Estimates for ideal, clean interfaces

Calculations on Pm-3m TbMg(110) on Fm-3m Rh(110) with ML-r²SCAN+rVV10 yield a separation work of 4.52 J/m2.
Calculations on cubic CdSe(100) with a TaAs2(10-1) overlayer with ML-r²SCAN+rVV10 (remark: this method failed a lab check: work of separation) yield a separation work of 0.86 J/m2.
With ML-r²SCAN+rVV10, we obtain for P4/mmm K2PtCl4(001) on P21 HfZrO4(001) [ferroelectric hafnia (100)] a separation work of 0.31 J/m2.
Calculations on Cmcm LaRh(010) on R-3m Ca2PI(10-14) with ML-r²SCAN+rVV10 (remark: this method failed a lab check: work of separation) yield a separation work of 0.7 J/m2.
With ML-r²SCAN+rVV10, we obtain for TiAl3(001) with an YH2(111) overlayer a separation work of 1.99 J/m2.
Calculations on Fm-3m PrH2(110) on P63/m Nb3Se4(10-10) with ML-r²SCAN+rVV10 yield a separation work of 1.42 J/m2.
Calculations on V3Si(100) with a WP2(010) overlayer with ML-r²SCAN+rVV10 yield a separation work of 3.66 J/m2.
Calculations on Pm-3n V3Sb(100) on Im-3m Mo(100) with ML-r²SCAN+rVV10 yield a separation work of 4.89 J/m2.
With ML-r²SCAN+rVV10, we obtain for SrWO4(101) with a ThN(100) overlayer (remark: this method failed a lab check: work of separation) a separation work of 1.02 J/m2.
With ML-r²SCAN+rVV10, we obtain for Pmmn Ag3Sn(100) on Pm-3m TbHg(111) a separation work of 1.93 J/m2.
Calculations on Co2MnSi(111) with a TaSe3(001) overlayer with ML-r²SCAN+rVV10 yield a separation work of 2.16 J/m2.
With ML-r²SCAN+rVV10, we obtain for IrAs3(110) with an Y2C3(110) overlayer (remark: this method failed a lab check: work of separation) a separation work of 3.12 J/m2.
With ML-r²SCAN+rVV10, we obtain for rhombohedral CuAlO2(01-12) with a Na(110) overlayer (remark: this method failed a lab check: work of separation) a separation work of 0.7 J/m2.
With ML-r²SCAN+rVV10, we obtain for Si(110) with a PrPt2(110) overlayer (remark: this method failed a lab check: work of separation) a separation work of 3.2 J/m2.
Calculations on BaAgSb(10-12) with a WP2(010) overlayer with ML-r²SCAN+rVV10 (remark: this method failed a lab check: work of separation) yield a separation work of 1.21 J/m2.
Calculations on HoAs(100) with a FeRh(110) overlayer with ML-r²SCAN+rVV10 yield a separation work of 2.3 J/m2.